Predictions of a model fitted to DFT for real and hypothetical materials (not calculations):

ML-r²SCAN predicts that Tl2CuCdScTe4 [C2/m] has an estimated E$_{gap}$ of 0.73 eV.
ML-r2SCAN with HSE06 band edges gives a sulfur vacancy defect in Al$_2$S$_3$ (aluminum sulfide) [Imm2] (remark: further charges may be stable) a (0/1−) level relative to the valence band maximum of 2.64 eV.
ML-r²SCAN gives intermetallic Sc$_6$Pd$_5$Sn [Immm] an estimated E$_{gap}$ of 0.00 eV.
ML-r²SCAN gives V$_8$ZnC$_4$ (vanadium zinc carbide) [C2/m] a resistivity ρ at 300 K of 97 uOhm cm.